Estimates for ideal, clean interfaces

With ML-estimated r2SCAN+rVV10, we obtain for a cubic NbN(100)/trigonal Ag2F(01-11) junction an ideal work of separation of 2.16 J/m^2. With ML-estimated r2SCAN+rVV10, we obtain for a cubic HoTl(111)/cubic KBr(110) junction (remark: this method failed a lab check: work of separation) an ideal work of separation of 0.53 J/m^2. Calculations on a rhombohedral LaCuO3(01-12)/tetragonal HfH2(101) junction with ML-estimated r2SCAN+rVV10 yield an ideal work of separation of 5.67 J/m^2. Calculations on Ru(0001) on TiSi(210) (FeB structure) with ML-estimated r2SCAN+rVV10 (remark: this method has passed no lab check, and failed one on pairs that react) yield an ideal work of separation of 4.62 J/m^2. With ML-estimated r2SCAN+rVV10, we obtain for an orthorhombic LaFeO3(110)/rhombohedral Ba3V2O8(0001) junction an ideal work of separation of 1.06 J/m^2. Calculations on Fm-3m LaH2(111) on P21/m TaS3(10-2) with ML-estimated r2SCAN+rVV10 yield an ideal work of separation of 1.72 J/m^2. With ML-estimated r2SCAN+rVV10, we obtain for Pm-3m MgAu(110) on Pm-3m ScAl3(110) an ideal work of separation of 1.98 J/m^2. With ML-estimated r2SCAN+rVV10, we obtain for a cubic AlP(110)/orthorhombic CsPbBr3(010) junction an ideal work of separation of 0.74 J/m^2. Calculations on a hexagonal PdTe(0001)/cubic LaPb3(111) junction with ML-estimated r2SCAN+rVV10 yield an ideal work of separation of 1.91 J/m^2. With ML-estimated r2SCAN+rVV10, we obtain for a cubic YH2(110)/rhombohedral CdCN2(01-12) junction (remark: this method failed a lab check: work of separation) an ideal work of separation of 1.55 J/m^2. With ML-estimated r2SCAN+rVV10, we obtain for P42/mnm TaO2(101) on Fm-3m InTe(111) an ideal work of separation of 0.93 J/m^2. With ML-estimated r2SCAN+rVV10, we obtain for a cubic Co2MnSn(110)/tetragonal CuGaS2(110) junction (remark: this method failed a lab check: work of separation) an ideal work of separation of 1.61 J/m^2. With ML-estimated r2SCAN+rVV10, we obtain for a cubic LaSe(100)/hexagonal Pt2B(0001) junction an ideal work of separation of 2.69 J/m^2. With ML-estimated r2SCAN+rVV10, we obtain for Pnnm PtGe2(110) on Im-3m Cr(110) an ideal work of separation of 2.87 J/m^2. Calculations on Pbam PbZrO3(001) on F-43m VFeSb(100) with ML-estimated r2SCAN+rVV10 yield an ideal work of separation of 1.69 J/m^2. With ML-estimated r2SCAN+rVV10, we obtain for a tetragonal Nb4O5(100)/cubic LaH2(110) junction an ideal work of separation of 2.54 J/m^2. With ML-estimated r2SCAN+rVV10, we obtain for P63/mmc Pt2B(0001) on Fm-3m SrS(100) (remark: this method failed a lab check: work of separation) an ideal work of separation of 1.35 J/m^2. With ML-estimated r2SCAN+rVV10, we obtain for a cubic LaMg(111)/trigonal Ba5Ta4O15(0001) junction (remark: this method failed a lab check: work of separation) an ideal work of separation of 1.95 J/m^2. With ML-estimated r2SCAN+rVV10, we obtain for a hexagonal MoP(10-11)/cubic LaBi(100) junction an ideal work of separation of 1.84 J/m^2. Calculations on a tetragonal LaCuOS(001)/cubic BeTe(100) junction with ML-estimated r2SCAN+rVV10 yield an ideal work of separation of 1.63 J/m^2. Calculations on a hexagonal BaAg5(11-21)/rhombohedral Bi(01-12) junction with ML-estimated r2SCAN+rVV10 yield an ideal work of separation of 1.14 J/m^2. Calculations on P4/mmm Ba2Nb5O9(001) on F-43m AlAs(110) with ML-estimated r2SCAN+rVV10 (remark: this method failed a lab check: work of separation) yield an ideal work of separation of 0.89 J/m^2. With ML-estimated r2SCAN+rVV10, we obtain for a cubic Mo3Ge(110)/hexagonal Ti(0001) junction an ideal work of separation of 5.19 J/m^2. With ML-estimated r2SCAN+rVV10, we obtain for a hexagonal V2AlC(0001)/cubic K2PtCl6(111) junction (remark: this method failed a lab check: work of separation) an ideal work of separation of 1.94 J/m^2. With ML-estimated r2SCAN+rVV10, we obtain for a cubic TaN(100)/orthorhombic V2B3(010) junction an ideal work of separation of 5.86 J/m^2. With ML-estimated r2SCAN+rVV10, we obtain for a tetragonal TiH2(101)/cubic NbIr3(110) junction an ideal work of separation of 4.26 J/m^2. Calculations on a cubic ZrC(100)/trigonal La2O3(0001) junction with ML-estimated r2SCAN+rVV10 (remark: this method failed a lab check: work of separation) yield an ideal work of separation of 1.38 J/m^2. With ML-estimated r2SCAN+rVV10, we obtain for F-43m CdTe(110) on Fddd Sc2S3(001) an ideal work of separation of 0.36 J/m^2. Calculations on MgF2(110) covered by CuZn(110) with ML-estimated r2SCAN+rVV10 (remark: this method failed a lab check: a work of adhesion's change between two substrates) yield an ideal work of separation of 0.47 J/m^2. Calculations on a hexagonal LiPd(10-10)/orthorhombic In4Te3(010) junction with ML-estimated r2SCAN+rVV10 (remark: this method failed a lab check: work of separation) yield an ideal work of separation of 1.04 J/m^2. Calculations on Pmmn Ag3Sn(001) on P63/mmc Ti3Al(0001) with ML-estimated r2SCAN+rVV10 yield an ideal work of separation of 2.88 J/m^2. With ML-estimated r2SCAN+rVV10, we obtain for Fd-3m YIr2(110) on Pm-3m ZrRh3(110) an ideal work of separation of 5.01 J/m^2.